Estimates from a network trained on simulations for real and hypothetical materials (not calculations)

[ML-DFT-r2SCAN] AsHf6NbS9 (space group Immm): predicted energy gap = 0.00 eV
[ML-DFT-r2SCAN] CaRuSi (space group Pnma), single Ru ↔ Si site swap, charge: 0: energy required to interchange two atoms on nearby lattice sites = 2.25 eV
[ML-DFT-HSE06] CaSc2S4 (space group Pnma), Li on Ca's site (remark: further charges may be stable): charge-state transition level (1+/0) referenced to the VBM = 0.04 eV
[ML-r2SCAN with HSE06 band edges] LaSi/SiGe(110) Schottky junction (remark: this method failed a lab check): electron barrier height = 0.68 eV
[ML-RPBE] Er3Fe2Si3 (space group Cmcm), (112) surface: OH adsorption energy (RPBE) = -1.83 eV
[ML-r2SCAN+rVV10 with HSE06 band edges] SnF4(001) (I4/mmm) grown on Bi2SiO5(100) (Cmc2_1): VBO (film − the substrate) = -3.45 eV
[an ML model of the study of adsorption in HSE06 (starting from r2SCAN's structures)] Mn2Sb2Sr (space group P-3m1), (10-10) slab: oxygen adsorption energy calculated with the HSE06 hybrid functional = -0.06 eV
[ML-DFT-HSE06] RbGa3F8 (space group P2/m): predicted energy gap = 5.40 eV